Surrogate-model predictions for possibly hypothetical materials (not calculations).

With ML-DFT-r2SCAN, we obtain for rhombohedral Al3CrS6 [R3, No. 146] (evaluated at temperature T = 300 K) a lattice thermal conductivity along the c axis of 6.9 W/(m K).
Calculations on orthorhombic Mg2PdSi2O7 [Imma, No. 74] (evaluated at temperature T = 300 K) with ML-DFT-r2SCAN yield a lattice thermal conductivity along the c axis of 9.8 W/(m K).
Calculations on trigonal ordered Ge0.125Si0.875O2 [P3121, No. 152] (evaluated at temperature T = 300 K) with ML-DFT-r2SCAN yield a lattice thermal conductivity along the c axis of 4.1 W/(m K).
Calculations on rhombohedral InSiO [R-3m, No. 166] (evaluated at temperature T = 300 K) with ML-r2SCAN+rVV10 yield a lattice thermal conductivity along the c axis of 6.8 W/(m K).
Calculations on rhombohedral MgScGaO4 [R3m, No. 160] (evaluated at temperature T = 300 K) with ML-DFT-r2SCAN yield a lattice thermal conductivity along the c axis of 15.3 W/(m K).
With ML-DFT-r2SCAN, we obtain for CuAlCS4 [Imma] (at 300 K) a lattice thermal conductivity along the c axis of 6.0 W/(m K).
With ML-r2SCAN+U, we obtain for tetragonal Cs2VF4 [I4/mmm, No. 139] (evaluated at temperature T = 300 K) a lattice thermal conductivity along the c axis of 1.70 W/(m K).
Calculations on rhombohedral titanium nitride bromide [R-3m, No. 166] (evaluated at temperature T = 300 K) with ML-r2SCAN+rVV10 yield a lattice thermal conductivity along the c axis of 1.42 W/(m K).
With ML-DFT-r2SCAN, we obtain for CaZn2Ga2N4 [Cm] (at 300 K) a lattice thermal conductivity along the c axis of 7.3 W/(m K).
With ML-r2SCAN+rVV10, we obtain for triclinic C14H12Ba3S2O12 [P-1, No. 2] (evaluated at temperature T = 300 K) a lattice thermal conductivity along the c axis of 1.13 W/(m K).
With ML-r2SCAN+U, we obtain for rhombohedral Ca2MgFe2W2O12 [R-3m, No. 166] (evaluated at temperature T = 300 K) a lattice thermal conductivity along the c axis of 2.79 W/(m K).
Calculations on orthorhombic Ca3GaP3 [Cmce, No. 64] (evaluated at temperature T = 300 K) with ML-DFT-r2SCAN yield a lattice thermal conductivity along the c axis of 2.80 W/(m K).
With ML-DFT-r2SCAN, we obtain for monoclinic BaBi2Al2O7 [C2, No. 5] (evaluated at temperature T = 300 K) a lattice thermal conductivity along the c axis of 1.55 W/(m K).
Calculations on monoclinic Zr(BF4)2 [C2/c, No. 15] (evaluated at temperature T = 300 K) with ML-r2SCAN+U yield a lattice thermal conductivity along the c axis of 1.90 W/(m K).
Calculations on hexagonal Nd3CoAlS7 [P63, No. 173] (evaluated at temperature T = 300 K) with ML-DFT-r2SCAN yield a lattice thermal conductivity along the c axis of 1.70 W/(m K).
With ML-r2SCAN+U, we obtain for MgAl2Cr2F13 [Immm] (at 300 K) a lattice thermal conductivity along the c axis of 4.5 W/(m K).
Calculations on Er2O2S [P-3m1] (at 300 K) with ML-DFT-r2SCAN yield a lattice thermal conductivity along the c axis of 12.3 W/(m K).
Calculations on orthorhombic Y2CdO4 [Pnma, No. 62] (evaluated at temperature T = 300 K) with ML-DFT-r2SCAN yield a lattice thermal conductivity along the c axis of 2.11 W/(m K).
Calculations on CaMgCdF6 [Pnnm] (at 300 K) with ML-DFT-r2SCAN yield a lattice thermal conductivity along the c axis of 3.36 W/(m K).
With ML-DFT-r2SCAN, we obtain for Ba3Si2O5Br4 [P4212] (at 300 K) a lattice thermal conductivity along the c axis of 0.64 W/(m K).
With ML-DFT-r2SCAN, we obtain for orthorhombic scandium monosilicate [Pnma, No. 62] (evaluated at temperature T = 300 K) a lattice thermal conductivity along the c axis of 6.3 W/(m K).
Calculations on BeGa2O4 [C2/c] (at 300 K) with ML-r2SCAN+U yield a lattice thermal conductivity along the c axis of 19.8 W/(m K).
Calculations on tetragonal Na4K2CuSi2O8 [P42/mnm, No. 136] (evaluated at temperature T = 300 K) with ML-DFT-r2SCAN yield a lattice thermal conductivity along the c axis of 1.69 W/(m K).
With ML-DFT-r2SCAN, we obtain for rhombohedral CsHoO2 [R-3m, No. 166] (evaluated at temperature T = 300 K) a lattice thermal conductivity along the c axis of 4.2 W/(m K).